# Surrogate-model predictions for known or invented materials (not calculations)

We ran ML-r2SCAN+rVV10 on 29Ga₂O₃–42.6SnO₂–28.4ZnO glass (mol%) (remark: a learned potential made the glass) and found that its material density is 5.89 g/cm^3.

When amorphous Sb17Si22Se61 is calculated with ML-r2SCAN+rVV10 (remark: a learned potential made the glass), the material density is 3.99 g/cm^3.

We ran ML-r2SCAN meta-GGA on glassy Co₅₀W₃₇Zr₁₃ (remark: a learned potential made the glass) and found that its material density is 12.95 g/cm^3.

We ran ML-r2SCAN+rVV10 on Hf₀.₆₂Si₀.₃₈O₁.₄₀₅N₀.₃₉₆ glass (remark: a learned potential made the glass) and found that its material density is 7.07 g/cm^3.

We ran ML-r2SCAN+rVV10 on Si₀.₇₂Al₀.₂₈O₁.₃₃N₀.₃₅₃ glass (remark: a learned potential made the glass) and found that its material density is 2.62 g/cm^3.

We ran ML-r2SCAN meta-GGA on amorphous Fe57Hf32P11 (remark: a learned potential made the glass) and found that its material density is 10.49 g/cm^3.

We ran ML-r2SCAN+rVV10 on 72.4Nb₂O₅–20.7HfO₂–6.9BaO glass (mol%) (remark: a learned potential made the glass) and found that its material density is 4.74 g/cm^3.

We ran ML-r2SCAN+rVV10 on amorphous Sb54Ge11Si8Se27 (remark: a learned potential made the glass) and found that its material density is 5.33 g/cm^3.

We ran ML-r2SCAN+rVV10 on 58.1SiO₂–30.2ZrO₂–11.7P₂O₅ glass (mol%) (remark: a learned potential made the glass) and found that its material density is 2.98 g/cm^3.

We ran ML-r2SCAN+rVV10 on amorphous Hf85Sc15 oxide (remark: a learned potential made the glass) and found that its material density is 8.81 g/cm^3.

When 61.3Ta₂O₅–22.6SnO₂–16.1HfO₂ glass (mol%) is calculated with ML-r2SCAN+rVV10 (remark: a learned potential made the glass), the material density is 7.61 g/cm^3.

We ran ML-r2SCAN+rVV10 on amorphous Al65Co19Sr16 oxynitride with 62% N (remark: a learned potential made the glass) and found that its material density is 3.77 g/cm^3.

When 31.8Ta₂O₅–23.3Sc₂O₃–45HfO₂ glass (mol%) is calculated with ML-r2SCAN+rVV10 (remark: a learned potential made the glass), the material density is 7.43 g/cm^3.

We ran ML-r2SCAN+rVV10 on 86Ta₂O₅–14Sc₂O₃ glass (mol%) (remark: a learned potential made the glass) and found that its material density is 7.25 g/cm^3.

When Ge₄Se₅₉Te₃₇ glass is calculated with ML-r2SCAN+rVV10 (remark: a learned potential made the glass), the material density is 4.91 g/cm^3.

When amorphous Hf43Co37Si20 oxide is calculated with ML-r2SCAN+rVV10 (remark: a learned potential made the glass), the material density is 6.77 g/cm^3.

We ran ML-r2SCAN+rVV10 on 75.8ZnO–21.1Ga₂O₃–3.1Al₂O₃ glass (mol%) (remark: a learned potential made the glass) and found that its material density is 5.23 g/cm^3.

When amorphous Al48La42Ta10 oxide is calculated with ML-r2SCAN+rVV10 (remark: a learned potential made the glass), the material density is 5.31 g/cm^3.

We ran ML-r2SCAN meta-GGA on glassy Ta₅₄Au₄₀Ti₆ (remark: a learned potential made the glass) and found that its material density is 15.97 g/cm^3.

When glassy Nb₈₆Au₁₄ is calculated with ML-r2SCAN meta-GGA (remark: a learned potential made the glass), the material density is 9.61 g/cm^3.

When glassy Co₆₃B₂₀Fe₁₃Hf₄ is calculated with ML-r2SCAN meta-GGA (remark: a learned potential made the glass), the material density is 8.71 g/cm^3.

When Si₁₆S₅₉Se₂₅ glass is calculated with ML-r2SCAN+rVV10 (remark: a learned potential made the glass), the material density is 2.51 g/cm^3.

When 71.8HfO₂–18.6Y₂O₃–9.6Al₂O₃ glass (mol%) is calculated with ML-r2SCAN+rVV10 (remark: a learned potential made the glass), the material density is 7.52 g/cm^3.

We ran ML-r2SCAN+rVV10 on amorphous Si80Al15B5 oxynitride with 82% N (remark: a learned potential made the glass) and found that its material density is 2.96 g/cm^3.

When 51.5Bi₂O₃–48.5MgO glass (mol%) is calculated with ML-r2SCAN+rVV10 (remark: a learned potential made the glass), the material density is 7.35 g/cm^3.

When 76Ga₂O₃–24Nb₂O₅ glass (mol%) is calculated with ML-r2SCAN+rVV10 (remark: a learned potential made the glass), the material density is 4.93 g/cm^3.

We ran ML-r2SCAN+rVV10 on Ge₂₆Te₄₃S₃₁ glass (remark: a learned potential made the glass) and found that its material density is 4.38 g/cm^3.

We ran ML-r2SCAN+rVV10 on 63.9SiO₂–19K₂O–17Al₂O₃ glass (mol%) (remark: a learned potential made the glass) and found that its material density is 2.29 g/cm^3.

When Si₁₂As₁₆Sb₁₂Te₆₀ glass is calculated with ML-r2SCAN+rVV10 (remark: a learned potential made the glass), the material density is 5.19 g/cm^3.

We ran ML-r2SCAN+rVV10 on 39.4Ta₂O₅–30.7TeO₂–23.4TiO₂–6.6Nb₂O₅ glass (mol%) (remark: a learned potential made the glass) and found that its material density is 6.34 g/cm^3.

We ran ML-r2SCAN+rVV10 on 45.5SnO₂–40.9ZnO–13.6Ga₂O₃ glass (mol%) (remark: a learned potential made the glass) and found that its material density is 6.04 g/cm^3.

We ran ML-r2SCAN meta-GGA on amorphous Fe56Al28B10Si6 (remark: a learned potential made the glass) and found that its material density is 5.78 g/cm^3.